Surrogate-model predictions (not simulated directly).

Calculations on Pmmn Cu3Ge(001) on P-1 Ca2V2O7(101) with ML-r2SCAN+rVV10 (remark: this method failed a lab check) yield a work of interfacial separation of 0.64 J m-2.
With ML-HSE06+SOC, we obtain for AlAs0.9375P0.0625/GaAs0.1875P0.8125 on GaP(001) (remark: this method failed a lab check) a valence band step from GaAs0.1875P0.8125 to AlAs0.9375P0.0625 of -0.08 eV.
With ML-r2SCAN meta-GGA, we obtain for the (201) face of Eu2MgSi2O7 in P-42_1m an E_surf of 0.97 J m-2.
Calculations on P-3m1 SnS2(0001) on Fd-3m Si(110), fit 2 with ML-r2SCAN+rVV10 (remark: this method failed a lab check) yield a work of interfacial separation of 1.44 J m-2.
With ML-HSE06 hybrid DFT, we obtain for the (10-10) face of BaPtS3 in P6_3/mmc (from the bulk band edges) a valence band maximum below the vacuum level of 4.70 eV.
Calculations on amorphous B55Si23Au22 oxynitride with 32% N with ML-r2SCAN meta-GGA (remark: a learned potential made the glass) yield a low-frequency dielectric constant of 6.42.
With ML-HSE06+SOC, we obtain for the AlAs1−xSbx (x = 0.8125)/AlSb heterojunction grown on AlSb(001) (remark: this method failed a lab check) a valence band step from AlSb to AlAs0.1875Sb0.8125 of -0.02 eV.
Calculations on Ba2Nb2GeO9 in Fd-3m with ML-HSE06 hybrid DFT yield a predicted band gap Eg of 3.66 eV.
Calculations on the (100) face of Ge7Sn in P-43m with ML-r2SCAN meta-GGA yield a valence band maximum below the vacuum level of 4.72 eV.
Calculations on the (01-12) face of Cu7Sn6Bi3 in R-3m with ML-r2SCAN meta-GGA yield an electron work function of 4.32 eV.
With ML-HSE06 hybrid DFT, we obtain for the (001) face of Mg2Al10CuTe19 in P-1 (from the bulk band edges) a valence band maximum below the vacuum level of 5.82 eV.
With ML-HSE06 with spin-orbit coupling where it matters, averaged at 300 K, over all directions, we obtain for Ga2GeTe4 in I-4 a ⟨mh*⟩ (HSE06) of 0.43 m_0.